1. PdGe2 (space group R-3m), Ge vacancy diffusion, path: the easiest: ML-r2SCAN on a learned potential's paths migration barrier E_m 0.31 eV
2. AgIrSr2 (space group P21/m), Sr vacancy diffusion, path: the easiest: ML-r2SCAN on a learned potential's paths migration barrier E_m 0.70 eV
3. ScMgLiTe3 (space group P-31m), Li vacancy diffusion, ion charge: 2, path: the easiest: ML-r2SCAN+rVV10 on a learned potential's paths migration barrier E_m 0.83 eV
4. ordered In0.75Al0.25As (space group P-43m), In vacancy diffusion, ion charge: 3, path: the easiest: ML-HSE06 on a learned potential's paths migration barrier E_m 1.59 eV
5. InRu4Mg3 (space group P4/mmm), Ru_i diffusion, path: the easiest: ML-r2SCAN on a learned potential's paths migration barrier E_m 0.48 eV
6. cadmium diarsenide (space group P21/c), Cd_i diffusion, path: the easiest: ML-HSE06 on a learned potential's paths migration barrier E_m 0.40 eV
7. NaRbS (space group P4/nmm), Na vacancy diffusion, ion charge: 2, path: the easiest: ML-r2SCAN+rVV10 on a learned potential's paths migration barrier E_m 0.60 eV
8. TiSiO4 (space group Cmcm), Si migration by the interstitial mechanism, charge: 2, path: the easiest: ML-HSE06 on a learned potential's paths migration barrier E_m 1.94 eV
9. FeY2B (space group R3m), Y vacancy diffusion, path: the easiest: ML-r2SCAN on a learned potential's paths migration barrier E_m 0.89 eV
10. ordered Be4Si0.6Ge0.4Sb2Te3 (space group I-4m2), Si_i diffusion, ion charge: 1, path: the easiest: ML-r2SCAN+rVV10 on a learned potential's paths migration barrier E_m 0.57 eV
11. In2Ni2Ge (space group P-3m1), Ni vacancy diffusion, path: the easiest: ML-r2SCAN on a learned potential's paths migration barrier E_m 1.57 eV
12. gadolinium sesquitelluride (space group Fddd), Te vacancy diffusion, ion charge: -2, path: the easiest: ML-r2SCAN+rVV10 on a learned potential's paths migration barrier E_m 1.57 eV